Learned estimates of DFT results for known or invented materials (not simulated directly)

At the ML-r²SCAN level, La2Rh2Sn [P4/mbm] shows an estimated energy band gap of 0.00 eV.

At the ML-r²SCAN level, La2Zn2Cu2Ni2O9 [P63/mmc] shows an estimated energy band gap of 0.03 eV.

At the ML-r²SCAN level, monoclinic W2Ga8Sn [C2/m] shows an estimated energy band gap of 0.00 eV.

According to ML-DFT-LDA, Ca4Ag3Si [R-3m] has an estimated energy band gap of 0.00 eV.

At the ML-SCAN level, monoclinic Cs2Cd2S3 [P2_1/c] shows an estimated energy band gap of 2.17 eV.

According to ML-r²SCAN+rVV10, triclinic Ag2Te2As4S3O3 [P1] has an estimated energy band gap of 0.93 eV.

According to ML-r²SCAN, trigonal Ca5Er5Ga4Bi4 [P3m1] (remark: 4f levels left out) has an estimated energy band gap of 0.00 eV.

At the ML-r²SCAN+rVV10 level, orthorhombic CdCuI2Br2 [Pccn] shows an estimated energy band gap of 0.69 eV.